Estimated by a model fitted to DFT

At the estimated r2SCAN+rVV10 level, a film of trigonal Co2AlSi2(0001) on cubic CoGa(111) shows an ideal work of separation (W_sep) of 5.3 J/m².
According to estimated r2SCAN+rVV10, a film of tetragonal AlInP2(112) [zincblende (110)] on cubic La2O3(110) has an ideal work of separation (W_sep) of 1.7 J/m².
According to estimated r2SCAN+rVV10, a film of orthorhombic Ni2Ge(001) on hexagonal NbN(10-10) has an ideal work of separation (W_sep) of 2.5 J/m².
According to estimated r2SCAN+rVV10, a film of marcasite-type CuSe2(010) on cubic CoSi2(111) has an ideal work of separation (W_sep) of 1.1 J/m².
According to estimated r2SCAN+rVV10, P4mm BaTiO3(110) on I-42d CuAlSe2(110) has an ideal work of separation (W_sep) of 1.4 J/m².
At the estimated r2SCAN+rVV10 level, a film of cubic LuRh2(110) on orthorhombic HfSi(001) shows an ideal work of separation (W_sep) of 3.9 J/m².
According to estimated r2SCAN+rVV10, a film of orthorhombic Y3TaO7(100) on orthorhombic antiperovskite Sr3SiO(100) has an ideal work of separation (W_sep) of 1.9 J/m².
At the estimated r2SCAN+rVV10 level, a film of cubic HoTe(100) on cubic ZnSe(110) (remark: this method failed a lab check: work of separation) shows an ideal work of separation (W_sep) of 0.6 J/m².
At the estimated r2SCAN+rVV10 level, Fm-3m TiC(100) on P63cm YInO3(10-10) (remark: this method failed a lab check: work of separation) shows an ideal work of separation (W_sep) of 1.2 J/m².
At the estimated r2SCAN+rVV10 level, a film of orthorhombic Pt2Ge3(001) on hexagonal InN(10-10) (remark: this method failed a lab check: work of separation) shows an ideal work of separation (W_sep) of 2.4 J/m².
At the estimated r2SCAN+rVV10 level, a film of cubic HfC(100) on orthorhombic Ag2GeO3(001) (remark: this method failed a lab check: work of separation) shows an ideal work of separation (W_sep) of 2.1 J/m².
At the estimated r2SCAN+rVV10 level, a film of rutile IrO2(110) on face-centered cubic Ag(110) shows an ideal work of separation (W_sep) of 1.8 J/m².